Estimates from a network trained on simulations.

We ran ML-r²SCAN on SrSnP2O8 (space group C2/c) and found that its electronic permittivity by r2SCAN is 2.79.